crystal; symmetry; method; minimum principal-axis bare plasma energy ħω_p,min [eV]
Ru8Al; I4/mmm; ML-r2SCAN; 4.1
K2Ir3Ge2As; Cmcm; ML-r2SCAN; 0.9
Nb4MoRh; P2/m; ML-r2SCAN; 4.1
La3Mg; P4/mmm; ML-r2SCAN; 3.1
La2Zn12Al5; R-3m; ML-r2SCAN; 4.1
YPtZn; Imm2; ML-r2SCAN; 3.1
Ca2Mg3Cd2Ga; Cm; ML-r2SCAN; 3.5
Y2Ir2Al3; C2/m; ML-r2SCAN; 3.1
IrOsO4; P-1; ML-r2SCAN; 1.6
Pt3Mg5; P2/m; ML-r2SCAN; 4.5
CaPd2GaAl; Imm2; ML-r2SCAN; 4.8
SrRh6SnAs3; P4mm; ML-r2SCAN; 2.7